Formula; Symmetry; Theory; Poisson ratio
BaCs(SO4)2; P2/m; ML-r²SCAN; 0.32
YZrPd₄; F4̄3m; ML-r²SCAN; 0.33
V4GeSnC2; P-6m2; ML-r²SCAN; 0.26
SbH₃I; P2₁/c; ML-r2SCAN+rVV10; 0.27
Ba3Pd2As4; C2/m; ML-r2SCAN+rVV10; 0.28
P₂₀H₄₄Li₂N₄; P1̄; ML-r2SCAN+rVV10; 0.30
FeInSe₃; P3m1; ML-r2SCAN+rVV10; 0.30
BaNa₂BIr₂RhN; P4mm; ML-r²SCAN; 0.31
La₂Mg₇Ga₁₂; P3̄; ML-r²SCAN; 0.31
Rb4CaCl6; R-3c; ML-r2SCAN+rVV10; 0.26
Ba₂PbBi₂; Immm; ML-r²SCAN; 0.27
Mg4BeS5; I-4m2; ML-r²SCAN; 0.32
InTi₇N₈; Fm3̄m; ML-r²SCAN; 0.24
BaIn₂Ga₄; Immm; ML-r²SCAN; 0.26
dipotassium ditungstate (K₂W₂O₇); P1̄; ML-r²SCAN; 0.29
Zr₆Sc₂Co₉Sn₁₂Pd; I4mm; ML-r²SCAN; 0.27
CaNiF₅; P2₁/c; ML-r2SCAN+U; 0.29
LaScRu₂Al; Imm2; ML-r²SCAN; 0.36
ZnCl2; Pa-3; ML-r²SCAN; 0.30
Ca₆Be₂N; Fm3̄m; ML-r²SCAN; 0.28
Sn₆S₇; P2₁/m; ML-r²SCAN; 0.24
La5In2Si; I4/mcm; ML-r²SCAN; 0.30
MgFeYO6; P-31c; ML-r2SCAN+U; 0.30
LaScSe; I4/mmm; ML-r2SCAN+rVV10; 0.26
Y₁₂Ti₂InSn₃; P3̄; ML-r²SCAN; 0.26
Ce₆ZnGa₅; Immm; ML-r²SCAN; 0.24
CuAgF₄; I4/mcm; ML-r²SCAN; 0.37
Rb₈Nb₃Tc₂Se₉O₆; P1̄; ML-r²SCAN; 0.30
CsRb3I4; Cmmm; ML-r2SCAN+rVV10; 0.30
CaZrTi; P-3m1; ML-r²SCAN; 0.28
Ba₂Mg₂GeSi; P4mm; ML-r²SCAN; 0.21
Pd6HgTe2; I-4m2; ML-r²SCAN; 0.40